# Machine-learning estimates for known or invented materials (not first-principles results)

We ran ML-r2SCAN on AuB₆N₄ (112̄0) (P3̄) and found that its WF is 4.5 eV.